Surrogate-model predictions for possibly hypothetical materials (not simulated directly).

* KSr3AgGeI4 in Cmce: ML-r²SCAN+rVV10 static relative permittivity 10.2
* AlGa3P4 in P-43m, interstitial Ga: ML-HSE06 (remark: further charges may be stable) transition level ε(+/0) measured from the VBM 2.26 eV
* ZnTe/MgS0.25Se0.75 on InP(001): ML-HSE06 with spin–orbit coupling (remark: this method failed a lab check) conduction band step from ZnTe to MgS0.25Se0.75 -0.42 eV
* rhombohedral Cu2 Rh7 Y3 in R-3m, #166: ML-r2SCAN ωp 2.96 eV
* monoclinic ordered Ga0.1875Al0.8125 in Pc, #7: ML-r2SCAN ωp 9.12 eV
* interface between Bi(0001) and rock salt-type CaO(001): ML-r²SCAN+rVV10 with HSE06 band edges n-SBH 3.65 eV
* Ca2HfO4 in Pbam, Gd on Hf's site, in the growth that favours it most: ML-r²SCAN with HSE06 band edges (remark: further charges may be stable) E_form (EF at midgap) -0.40 eV
* KCH in P21/m: ML-r²SCAN+rVV10 (remark: without LO-TO splitting) maximum zone-center phonon frequency (no LO-TO splitting) 2743 1/cm
* GeCuO3 in R-3, neutral O vacancy, O-rich: ML-r2SCAN ΔEf 3.40 eV
* P-62m Pd2Ge(10-10) on I4/mcm Hf2Si(211): ML-r²SCAN+rVV10 (remark: this method failed a lab check) work of separation (WoS) 3.65 J/m2
* Ca6Mg10Ge3BiC5N15 in C2/m: ML-r2SCAN incompressibility 81 GPa
* a-Ga0.35Te0.65: ML-r²SCAN+rVV10 (remark: a learned potential made the glass) mass density 5.37 g/cc
* (061) orthorhombic Bi5 Sn6 Te7 surface in C222, #21: ML-r²SCAN+rVV10 workfunction 4.32 eV
* crystalline TaNbN2/a-SiO2: ML-r2SCAN (remark: a learned potential made the glass; this method failed a lab check) effective workfunction Φ_eff 4.74 eV
* Ti4Zn3BiPt4 in Pmm2: ML-r2SCAN ρ(300 K) 76 μΩ-cm
* triclinic As3 Cs2 Sb3 Te1 in P-1, #2, point defect Ge_{As}: ML-DD-RSH-CAM (remark: further charges may be stable) transition level ε(0/−) measured from the VBM 0.53 eV